Al3 Ca9 N2 [P-3m1] was studied in ML-r2SCAN+rVV10, where its formation energy with spin-orbit coupling equals -0.6 eV/atom. Bi2 La3 Te1 [C2/m] was studied in ML-r2SCAN+rVV10, where its longitudinal sound speed equals 3.6 km/s. FeMn4(PO4)6 [C2] was studied in ML-r2SCAN+U, where its magnetisation equals 0.32 T. Ni4 Sb1 Sc1 [R3m] was studied in ML-r2SCAN, where its highest plasma frequency equals 2.5 eV. O24 P6 Ti4 V1 [R-3] was studied in ML-r2SCAN+U, where its distance to the next valence band of its spin equals 0.00 eV. Fe4 Hf1 In3 [I4/mmm] was studied in ML-r2SCAN, where its lowest plasma frequency equals 2.3 eV. Within ML-r2SCAN+rVV10, Br1 P1 Sr2 [R-3m] is found to have a transverse sound speed of 2.5 km/s. Np4 P1 S1 Te2 [P2/m] was studied in ML-r2SCAN+rVV10, where its cohesive energy equals 5.4 eV/atom. Ge1 Te4 Tl5 [Pmm2] was studied in ML-r2SCAN, where its vibrational free energy (200 K) equals -46 meV/atom. LaTa3GaO10 [P21/m] was studied in ML-r2SCAN, where its distance to the next conduction band equals 0.1 eV. the TiN(001)/Fe2P-structured Pd2Si(10−11) interface was studied in ML-r2SCAN+rVV10 (remark: this method failed a lab check), where its contact angle equals 92 degrees. Within ML-r2SCAN, Zr6BP2 [P-62m] is found to have a resistivity times mean free path of 35 ×10⁻¹⁶ Ω m². Al12 Mg2 Ni3 Pt2 Zn4 [R-3m] was studied in ML-r2SCAN, where its states at Fermi level with spin-orbit coupling equals 0.28 per eV per atom. Within ML-r2SCAN, Np4Al3 [R-3m] is found to have a wavelength (dip in reflectance) of 513 nm. Within ML-r2SCAN, ThPtSn [P-62m] is found to have a mean sound speed of 2.2 km/s. Within ML-r2SCAN shifted to the HSE06 gap, Cs2LiGaF6 [P-3m1] is found to have a birefringence at long wavelengths of 0.004.